These calculated values have been blurred a little, so none is exact

monoclinic Ga2O3, Sn on the Ga sublattice adjacent to the Ca_Ga substitutional defect by approximate HSE06 → binding energy (positive if they attract) (Ca_Ga(0) + Sn_Ga(+1) → Ca_Ga–Sn_Ga(+1)) -0.13 eV
rutile GeO2 (P42/mnm), Al on Ge's site next to a vacancy of O by approximate HSE06 → binding energy of the pair in charge state +1 0.46 eV
Cu2O (Pn-3m), N replacing an O atom next to substitutional Na on the Cu sublattice by approximate HSE06 → binding energy (positive if they attract) (Fermi level at the conduction band's bottom) -1.02 eV
fluorite CaF2, extra, interstitial H atom paired with a H atom at an interstitial site by approximate HSE06 → energy released by the reaction H_i(+1) + H_i(+1) → H_i–H_i(+2) -0.36 eV
ZrSiO4 (I41/amd), La at a Zr site beside F at an O site by approximate HSE06 → E_B (neutral) 5.76 eV
cubic CdTe, nearest-neighbour configuration of an empty Cd lattice site and an empty Te lattice site by approximate HSE06 → binding energy when E_F lies at the conduction band's bottom 1.21 eV
α-quartz SiO2, C on the O sublattice and As at a site normally held by Si on neighbouring sites by approximate HSE06 (remark: As_Si–C_O can rearrange into a lower defect) → neutral complex dissociation energy 3.75 eV
crystalline InGaZnO4, with Ga and Zn ordered in rows, Li_Zn-F_i pair by approximate HSE06 (remark: Li_Zn–F_i can rearrange into a lower defect; F_i can rearrange into a lower defect) → binding energy (positive if they attract) (Fermi level at the conduction band's bottom) 0.18 eV